These calculated values have been blurred a little, so none is exact.

The energy change on moving the impurity from bulk germanium to the interface for the Ge/Si$_{0.25}$Ge$_{0.75}$(001) heterojunction with an interfacial Ge or Si atom replaced by In (0.79×10¹⁴ per cm²) (remark: the alloy is an ordered stand-in), according to approximate DFT-r2SCAN, is 0.07 eV.
System: Sn in place of Ge or Si at the interface of Si on Si0.75Ge0.25(001) (1.66×10¹⁴ per cm²) (remark: the alloy is an ordered stand-in); functional: approximate DFT-HSE06; energy change on moving the impurity from bulk silicon to the interface: about -0.01 eV.
Density functional theory with approximate DFT-r2SCAN puts the energy change on moving the impurity from bulk germanium to the interface for P substituting for Ge or Si at the Ge/Si(111) heterointerface (1.95×10¹⁴ per cm²) at -0.4 eV.
Going by approximate DFT-HSE06, the segregation energy from bulk In$_{0.5}$Al$_{0.5}$P for Fe_Al, Fe_Ga or Fe_In at the In$_{0.5}$Al$_{0.5}$P/In$_{0.5}$Ga$_{0.5}$P(001) interface (1.55×10¹⁴ per cm²) should be about -0.1 eV.
The approximate DFT-r2SCAN data give the segregation energy from bulk In$_{0.5}$Al$_{0.5}$As for Mn in place of Al, Ga or In at the interface of In0.5Al0.5As on In0.5Ga0.5As(001) (1.44×10¹⁴ per cm²) as -0.1 eV.
Within the approximate DFT-r2SCAN approximation, the segregation energy from bulk GaAs for P substituting for As at the In$_{0.25}$Ga$_{0.75}$As/GaAs(001) heterointerface (0.78×10¹⁴ per cm²) takes the value 0.06 eV.
Note on Si in place of Al, Ga or In at the interface of In0.5Al0.5As on In0.5Ga0.5As(001) (0.72×10¹⁴ per cm²): segregation energy from bulk In$_{0.5}$Ga$_{0.5}$As with approximate DFT-r2SCAN is about 0.02 eV.
The approximate DFT-r2SCAN number for the energy change on moving the impurity from bulk silicon to the interface of interstitial Cl at the Ge/Si(111) interface (1.95×10¹⁴ per cm²) (remark: another sort of site lies lower) is -0.3 eV.
Approximate DFT-r2SCAN energy change on moving the impurity from bulk silicon to the interface for Zn replacing Ge or Si at the interface between Si$_{0.5}$Ge$_{0.5}$ and the Si(001) substrate (0.84×10¹⁴ per cm²) (remark: the alloy is an ordered stand-in): about -0.47 eV.
Approximate DFT-r2SCAN | substitutional Mg on Ge or Si sites at the Si$_{0.5}$Ge$_{0.5}$/Ge(001) interface (0.78×10¹⁴ per cm²) (remark: the alloy is an ordered stand-in) | energy change on moving the impurity from bulk germanium to the interface | 0.0 eV
With approximate DFT-r2SCAN, the energy change on moving the impurity from bulk silicon to the interface for Tl substituting for Ge or Si at the Ge/Si(001) heterointerface (0.84×10¹⁴ per cm²) is about -0.41 eV.
The approximate DFT-r2SCAN prediction for the segregation energy from bulk In$_{0.5}$Al$_{0.5}$As of O substituting for As at the In$_{0.5}$Al$_{0.5}$As/In$_{0.5}$Ga$_{0.5}$As(001) heterointerface (1.44×10¹⁴ per cm²) is 0.01 eV.
The segregation energy from bulk GaAs for germanium substituted for aluminum or gallium at the interface between Al$_{0.25}$Ga$_{0.75}$As and the GaAs(001) substrate (1.56×10¹⁴ per cm²), according to approximate DFT-HSE06, is 0.04 eV.
If you need the segregation energy from bulk In$_{0.5}$Al$_{0.5}$As for Fe_Al, Fe_Ga or Fe_In at the In$_{0.5}$Al$_{0.5}$As/In$_{0.5}$Ga$_{0.5}$As(001) interface (1.44×10¹⁴ per cm²), approximate DFT-HSE06 gives -0.08 eV.
